{"formula": "S14H20Se3", "sg": "P-1", "xc": "ML-r2SCAN+rVV10", "effective hole mass [m₀]": 5}
{"formula": "Zr3NiTeSe3", "sg": "I4/mmm", "case": "(301) facet", "xc": "ML-r2SCAN+rVV10", "specific surface energy [J/m²]": 0.7}
{"formula": "Ga5CuSi3O9", "sg": "P2_1", "xc": "ML-DFT (r2SCAN)", "elastic shear modulus [GPa]": 25}
{"formula": "Cu2CdSnSe3S", "sg": "Cm", "case": "Na_i defect", "xc": "an ML model of the study of a defect (r2SCAN, against HSE06's band edges)", "remark": "further charges may be stable", "defect formation energy at mid-gap under the most favorable growth conditions [eV]": 1.0}
{"formula": "WMo3Se8", "sg": "P-6m2", "case": "for T = 300 K", "xc": "ML-r2SCAN+rVV10", "isotopically pure lattice thermal conductivity [W/m-K]": 37}
{"formula": "Nb3Mo on an a-Al2O3 substrate, with 2 interfacial O atoms per nm²", "xc": "ML-DFT (r2SCAN)", "remark": "a learned potential made the glass", "unrelaxed W_ad [J/m²]": 2.5}
{"formula": "Si(111) contacted by PdH, with Mg segregation", "xc": "ML-r2SCAN with HSE06 band edges", "remark": "this method failed a lab check", "barrier height Φ_Bn [eV]": 0.6}
{"formula": "LaAl0.5Lu0.5O3/BaZrO3 on SrHf0.75Ti0.25O3(001)", "xc": "an ML model of a dielectric-dependent hybrid + spin-orbit coupling", "remark": "this method failed a lab check", "ΔE_c (BaZrO3 relative to LaAl0.5Lu0.5O3) [eV]": -1.9}